Please note that all values here are machine-learned estimates of the indicated method's results, not actual calculations or measurements. Some random noise has been added.

Modelling the Co(0001)-on-ζ-Fe2N-structured Mo2C(101) interface carrying 1.3e15 atoms/cm² of sulfur (remark: this method has passed no lab check, and failed one on pairs that react) with ML-predicted r²SCAN+rVV10, one finds that the relaxed adhesion energy (work per area to split the interface, minimized over which surface keeps the impurity) is 2.3 J m-2.
Note that the ML-predicted r²SCAN+rVV10 relaxed adhesion energy (work per area to split the interface, minimized over which surface keeps the impurity) for the Cr(110)/TaN(110) (rock salt type) stack with 0.42 ML of fluorine between the layers (remark: this method has passed no lab check, and failed one on pairs that react) is 1.5 J m-2.
What does ML-predicted r2SCAN give for the relaxed separation work (lower of the values for leaving the impurity on the film or on the substrate) of the interface between Os(0001) and fluorite-structured CaF2(111) containing 0.38 ML of nitrogen (remark: not checked against measurements)? 0.2 J m-2.
For Mo(110) bonded to HfO2(101) (tetragonal zirconia type) with an amount of oxygen equivalent to 0.56 ML in between (remark: not checked against measurements), the ML-predicted r2SCAN relaxed work of adhesion is 1.0 J m-2.
